ML-r²SCAN gives HfZrTi2O8 (P1) a mean electron effective mass of 6.3 m_e.

ML-r²SCAN gives Y10Si6Ru4O35 (P4/mmm) a mean electron effective mass of 5.5 m_e.